{"compound": "MgB2(0001) (P6/mmm) contact on LaLuO3(111) (Pnma)", "method": "ML-r²SCAN+rVV10 with HSE06 band edges", "remark": "this method failed a lab check", "electron Schottky barrier [eV]": 3.26}
{"compound": "Zn3MoN4 (zinc molybdenum nitride)", "space_group": "Pmm2, orthorhombic", "method": "ML-HSE06", "estimated VBM–CBM gap [eV]": 2.31}